Estimated by a model fitted to DFT

estimated HSE06 gives a complex of substitutional C on the As sublattice and Cl substituting for As in In0.5Ga0.5As, with In and Ga in alternate (001) planes (the real alloy is mostly random) a fixed-charge binding energy (q = +1) of 0.6 eV.